{"compound": "silicon ditelluride (SiTe2)", "space_group": "No. 14", "system": "(010) surface", "method": "ML-r2SCAN+rVV10", "IP [eV]": 5.27}